Machine-learning estimates for real and hypothetical materials (not first-principles results)

compound  symmetry  case  functional  remark  result
NiScSb  F-43m, cubic  interstitial H atom (H(i))  ML-HSE  further charges may be stable  transition level ε(0/+) measured from the VBM 0.28 eV
Si16Nb14.8O69.1 glass  -  -  ML-r²SCAN+rVV10  a learned potential made the glass  density (d) 3.15 g/cc
CuPd6Sb2  C2/m, monoclinic  (001)-oriented surface  ML-r²SCAN  -  E_surf 1.11 J m-2
ZnCd7Te8  F-43m, cubic  Ru incorporated on the Cd sublattice (Ru(Cd)), in the growth that favours it most  ML-r²SCAN+rVV10 with HSE06 band edges  further charges may be stable  defect formation enthalpy with the Fermi energy at midgap 1.82 eV